README: all listed values are machine-learned estimates of what the stated method would give and should not be cited as calculations or measurements. Some random noise has been added.

The surrogate HSE06 functional places the binding energy (separated minus paired, all defects neutral) for an extra Mo atom between lattice sites adjacent to substitutional O in silicon at 2.21 eV.
Estimated interstitial trapping energy for an interstitial Au atom attached to a cluster of three Al substituted next to a vacancy in germanium (remark: all defects neutral) (surrogate HSE06): 4.2 eV.
The interfacial segregation energy (energy at the preferred interface site, taking the semiconductor interior as zero) that surrogate r2SCAN assigns to the ScIr2 (relaxed from COD 2310175)/SiGe(110) heterointerface hosting one Ga atom in place of a host Si atom (remark: an idealized interface) is -0.4 eV.
For SiGe (F-43m) containing Al on the Ge sublattice and Li at a site normally held by Ge as nearest neighbours, the pair binding energy (energy of the isolated neutral defects minus that of the neutral pair) expected from surrogate HSE06 is about 0.9 eV.
In the surrogate r2SCAN description of one Li atom in an interstitial position at the interface that Ge(001) forms with LaSi2 (remark: an idealized interface), the interfacial segregation energy is -0.77 eV.
In the surrogate r2SCAN description of the Au_i defect at the interface that Si(001) forms with Ag3Sn (remark: an idealized interface), the segregation energy (best interface site versus semiconductor bulk, negative values favour pile-up) is -2.59 eV.
For an interface between HfGe and Si(001) containing Sb on the Si sublattice (remark: an idealized interface), the best-site segregation energy expected from surrogate r2SCAN is -0.8 eV.
Method: surrogate r2SCAN; property: interface segregation energy; structure: the Nb_i defect in the interfacial region of TiIr/Si(110) (remark: an idealized interface); value: -1.8 eV.
Our surrogate r2SCAN estimate of the relaxed interfacial work of separation for the interface between Sn(100) and LiF(001) (rock salt structure) containing O at a coverage of 1.12 ML (remark: not checked against measurements) is about 0.2 J/m².
If surrogate r2SCAN is used for an interstitial Ta atom at the buried interface of GdSi2-covered Ge(001) (remark: an idealized interface), the resulting best-site segregation energy is about -3.6 eV.
Note on Co at an interstitial site bound to a vacant site bordered by two Sb in substitutional positions in Ge (Fd-3m) (remark: all defects neutral): stepwise interstitial binding energy with surrogate HSE06 is 2.8 eV.
The surrogate HSE06 result for the pairing energy (isolated neutral defects minus neutral pair, positive if bound) of the nearest-neighbour configuration of one Cl atom in place of a host S atom and an added Au atom on top of the layer in monolayer MoS2 is about 2.05 eV.
Using surrogate r2SCAN, we find that the relaxed work of adhesion for Bi(0001) on Mo2C(111) (ζ-Fe2N structure) with H at 3/4 monolayer coverage where the two meet (remark: not checked against measurements) is about 0.8 J/m².
